film of LaRh(010) (Cmcm) on Si$_2$N$_2$O(010) (Cmc2$_1$), coincidence cell 3 / ML-r2SCAN+rVV10 with HSE06 band edges (remark: this method failed a lab check) / electron barrier: 3.66 eV
film of TaSb$_2$(10-1) (C2/m) on NaNO$_3$(0001) (R-3c) / ML-r2SCAN+rVV10 with HSE06 band edges (remark: this method failed a lab check) / electron barrier: 1.91 eV
P-3m1 Ag2F(01-11) on I4/mmm KAgO(101) / ML-r2SCAN+rVV10 with HSE06 band edges (remark: this method failed a lab check) / electron barrier: 1.31 eV
P63/mmc Ti3Al(10-10) on I-42m NiSi3P4(100) / ML-r2SCAN+rVV10 with HSE06 band edges (remark: this method failed a lab check) / electron barrier: 0.47 eV
film of ThRh$_3$(110) (Pm-3m) on SnO$_2$(100) (P4$_2$/mnm) / ML-r2SCAN+rVV10 with HSE06 band edges (remark: this method failed a lab check) / electron barrier: -0.32 eV
film of MoB$_2$(10-14) (R-3m) on LaInO$_3$(001) (Pnma), coincidence cell 2 / ML-r2SCAN+rVV10 with HSE06 band edges (remark: this method failed a lab check) / electron barrier: 1.19 eV
film of DyH$_2$(111) (Fm-3m) on Ge$_3$N$_4$(10-10) (P31c) / ML-r2SCAN+rVV10 with HSE06 band edges (remark: this method failed a lab check; 4f levels left out) / electron barrier: 1.40 eV
film of PrMg(111) (Pm-3m) on SrTiO$_3$(100) (Pm-3m) / ML-r2SCAN+rVV10 with HSE06 band edges (remark: this method failed a lab check; 4f levels left out) / electron barrier: 0.08 eV